Estimated by a model fitted to DFT

Task: estimate the ML-estimated r2SCAN meta-GGA result for diffusion of the Cl_O-V_O complex in tetragonal zirconium oxide (+1 charge state).
Answer: migration barrier 2.57 eV